crystal	method	remark	zero-frequency dielectric constant
amorphous 69.5ZrO$_2$–18.9TiO$_2$–5.3Y$_2$O$_3$–6.3HfO$_2$ (mol%)	ML-r2SCAN	a learned potential made the glass	23.8